A (2 1 1) slab of Al2Sr3Ge3O12 [#230] was studied in ML-r²SCAN, where its IP equals 5.55 eV.
Within ML-r²SCAN, a (1 1 0) slab of K2SiN2 [#72] is found to have an IP of 1.45 eV.
Within ML-r2SCAN+rVV10, a (0 1 0) slab of ordered In0.8Al0.2N [#33] is found to have an IP of 5.35 eV.
Within ML-r2SCAN+rVV10, a (3 0 1) slab of C6H14ClNO6 [#4] is found to have an IP of 6.33 eV.
A (10-10) slab of NaSbTeO6 [#163] was studied in ML-r²SCAN, where its IP equals 7.14 eV.
Within ML-r²SCAN, a (3 1 0) slab of W2TaGa2LiN6 [#63] is found to have an IP of 3.99 eV.
A (1 0 0) slab of ordered SnTe0.2Se0.8 [#62] was studied in ML-r²SCAN, where its IP equals 4.60 eV.
Within ML-r²SCAN, a (1 0 0) slab of C3H5N3S [#14] is found to have an IP of 5.49 eV.
Within ML-r2SCAN+rVV10, a (1 1 0) slab of Al2GaBiS6 [#15] is found to have an IP of 6.50 eV.
Within ML-r²SCAN, the (201) surface of Fr3NpF7 [Cm] is found to have an IP of 4.02 eV.
A (1 0 0) slab of FeRbS2 [#71] was studied in ML-r2SCAN+rVV10, where its IP equals 4.75 eV.
The (011) surface of CsAsWO6 [Imma] was studied in ML-r²SCAN, where its IP equals 4.94 eV.
Within ML-r²SCAN, a (0 1 0) slab of AlFeSiO5 [#62] is found to have an IP of 7.49 eV.
The (110) surface of Ag3TaTe4 [Fmm2] was studied in ML-r2SCAN+rVV10, where its IP equals 4.89 eV.
Within ML-r²SCAN, a (0001) slab of Al2BiAg2KS6 [#166] is found to have an IP of 2.74 eV.
A (0 1 2) slab of orthorhombic cadmium metastannate was studied in ML-r²SCAN, where its IP equals 6.62 eV.